# Properties predicted by machine learning for real and hypothetical materials

PdCu2P in R3m
functional: ML-r²SCAN
400–700 nm absorption cross section per volume of a sphere in water in the small-particle limit: 17.8 μm²/μm³

CaIrZnSi₂ in I-4m2
functional: ML-r²SCAN
imaginary relative permittivity (2nk) at 633 nm: 9.7

Li₂(BH₄)(NH₂) in R-3
functional: ML-r²SCAN
elastic modulus (E): 24.7 GPa

Na₃BP₂ in P2₁/c, Be on the B site
functional: ML-DD-RSH-CAM
remark: further charges may be stable
E_CBM - E(+/0): 2.56 eV